Rough figures, taken from calculations and perturbed at random

Within approximate HSE06, a complex of Ca at an Al site and a Hf atom occupying an Al site in α-Al2O3 is found to have a binding energy of the +1 complex of 1.2 eV. Within approximate HSE06, Be on Al's site next to Be on Al's site in wurtzite AlN [P63mc] is found to have a binding energy of the complex formed via Be_Al(-1) + Be_Al(0) → Be_Al–Be_Al(-1) of 0.67 eV.